Surrogate-model predictions

We ran ML-predicted r2SCAN+rVV10 on F-43m ZnS(100) on P43212 SiO2(001) and found that its work of interfacial separation is 2.34 J/m². When V2GaC(0001) deposited on Li(110) is calculated with ML-predicted r2SCAN+rVV10, the work of interfacial separation is 2.23 J/m². We ran ML-predicted r2SCAN+rVV10 on Ni2Si(101) deposited on MgH2(101) (remark: this method failed a lab check: work of separation) and found that its work of interfacial separation is 1.88 J/m². When Hf2Si(001) deposited on Ca4Sb2O(001) is calculated with ML-predicted r2SCAN+rVV10 (remark: this method failed a lab check: work of separation), the work of interfacial separation is 1.61 J/m². When LaZn(110) deposited on Sm(0001) is calculated with ML-predicted r2SCAN+rVV10, the work of interfacial separation is 1.93 J/m². We ran ML-predicted r2SCAN+rVV10 on Cr2AlC(0001) deposited on PbF2(111) (remark: this method failed a lab check: work of separation) and found that its work of interfacial separation is 1.33 J/m². When a K(110)/GaPO4(01−12) (berlinite type) stack is calculated with ML-predicted r2SCAN+rVV10 (remark: this method failed a lab check: a work of adhesion's change between two substrates), the work of separation (WoS) is 1.57 J/m². When a Mg(0001)/Ti-terminated PbTiO3(100) (tetragonal perovskite type) stack is calculated with ML-predicted r2SCAN+rVV10 (remark: this method failed a lab check: a work of adhesion's change between two substrates), the work of separation (WoS) is 1.35 J/m². When MgAu(100) deposited on PtSi(101) is calculated with ML-predicted r2SCAN+rVV10, the work of interfacial separation is 2.74 J/m². When HfH2(101) deposited on MnF2(101) is calculated with ML-predicted r2SCAN+rVV10 (remark: this method failed a lab check: work of separation), the work of interfacial separation is 1.56 J/m². We ran ML-predicted r2SCAN+rVV10 on I4/mmm NbGa3(001) on Fm-3m HfB12(100) and found that its work of interfacial separation is 3.4 J/m². When Pt2Si(112) deposited on La2O2Se(0001) is calculated with ML-predicted r2SCAN+rVV10 (remark: this method failed a lab check: work of separation), the work of interfacial separation is 1.09 J/m². When a Ca(001)/HfN(001) (rock salt type) stack is calculated with ML-predicted r2SCAN+rVV10 (remark: this method has passed no lab check, and failed one on pairs that react), the work of separation (WoS) is 1.38 J/m². We ran ML-predicted r2SCAN+rVV10 on SmRh(110) deposited on ZrSiO4(110) (remark: this method failed a lab check: work of separation) and found that its work of interfacial separation is 1.68 J/m². We ran ML-predicted r2SCAN+rVV10 on Hf5Ge3(0001) deposited on Ti2O(0001) and found that its work of interfacial separation is 3.93 J/m². We ran ML-predicted r2SCAN+rVV10 on I-42d ZnSnP2(110) on F-43m TiCoSb(110) and found that its work of interfacial separation is 2.57 J/m².